Surrogate-model predictions

P-3m1 Co2AlSi2(0001) on Pna21 CdP2(010) / ML-estimated r2SCAN+rVV10 (remark: this method failed a lab check: work of separation) / work of separation 0.83 J/m²
marcasite-type OsSb$_{2}$ (010)/zinc-blende AlSb (110) stack / ML-estimated r2SCAN+rVV10 / work of separation 1.4 J/m²
fcc Pd (100)/defect chalcopyrite ZnAl$_{2}$Se$_{4}$ (001) stack / ML-estimated r2SCAN+rVV10 (remark: this method failed a lab check: work of separation) / work of separation 1.84 J/m²
ZrSi2-type HfGe$_{2}$ (010)/tetragonal ZrO$_{2}$ (001) stack / ML-estimated r2SCAN+rVV10 (remark: this method failed a lab check: work of separation) / work of separation 2.11 J/m²
orthorhombic HfTe$_{5}$ (010)/tetragonal Ti$_{4}$O$_{5}$ (101) stack / ML-estimated r2SCAN+rVV10 / work of separation 1.78 J/m²
fcc Al (100)/orthorhombic CaSO$_{4}$ (010) stack / ML-estimated r2SCAN+rVV10 (remark: this method failed a lab check: work of separation) / work of separation 0.25 J/m²
orthorhombic CaAg (001)/orthorhombic OsP$_{2}$ (001) stack / ML-estimated r2SCAN+rVV10 (remark: this method failed a lab check: work of separation) / work of separation 2.39 J/m²
bcc Na (110)/B20 PdGa (100) stack / ML-estimated r2SCAN+rVV10 / work of separation 1.4 J/m²
orthorhombic ScAlN$_{2}$ (010) [wurtzite (10-10)]/tetragonal Ca$_{4}$Sb$_{2}$O (001) stack / ML-estimated r2SCAN+rVV10 / work of separation 1.03 J/m²
antifluorite Ir$_{2}$P (100)/orthorhombic Sb$_{2}$S$_{3}$ (100) stack / ML-estimated r2SCAN+rVV10 (remark: this method failed a lab check: work of separation) / work of separation 2.25 J/m²
F-43m BN(110) on Fd-3m La2Sn2O7(100) / ML-estimated r2SCAN+rVV10 / work of separation 1.65 J/m²
rock-salt KF (100)/cubic PbSe (110) stack / ML-estimated r2SCAN+rVV10 / work of separation 0.27 J/m²
I4/mmm Rb2CaH4(001) on F-43m InAs(100) / ML-estimated r2SCAN+rVV10 / work of separation 0.54 J/m²
Pnnm CrB4(101) on F-43m BeTe(100) / ML-estimated r2SCAN+rVV10 (remark: this method failed a lab check: work of separation) / work of separation 1.57 J/m²
P63/mmc Mg(10-11) on P63/mmc Er(0001) / ML-estimated r2SCAN+rVV10 / work of separation 1.95 J/m²
rhombohedral PdCoO$_{2}$ (01$\bar{1}$2)/cubic CoSi$_{2}$ (111) stack / ML-estimated r2SCAN+rVV10 / work of separation 2.24 J/m²